ML-DFT (r2SCAN) gives the (100) face of V5In (#65) a surface energy of 2.12 J m-2. ML-r2SCAN+rVV10 with HSE06 band edges predicts that the TiAl3(001)/HgCdTe2(001) [zincblende (100)] contact (remark: this method failed a lab check) has an Ec − EF at the interface of -0.34 eV. ML-DFT (r2SCAN) gives the (112) face of NbZnAl (#74) a WF of 4.40 eV. ML-DFT (r2SCAN) predicts that the (112) face of Y6TaNbC7 (#8) has a surface energy of 1.32 J m-2. ML-r2SCAN+rVV10 predicts that K3Mg2In3Hg4S12 (#15) has a modulus of rigidity of 14.4 GPa. ML-RPBE predicts that the (101) surface of La2InH (P4/nmm) has a sulfur adsorption energy calculated with the RPBE functional of -2.93 eV. ML-r2SCAN+rVV10 gives Sc2CdS4 (Fd-3m) a predicted band gap of 1.30 eV. ML-HSE06 with spin–orbit coupling gives the In0.375Ga0.625As0.125Sb0.875/AlAs heterojunction, (001) orientation, at the in-plane lattice constant of GaAs (remark: this method failed a lab check) a valence band lineup (first layer measured from the second layer) of 1.78 eV.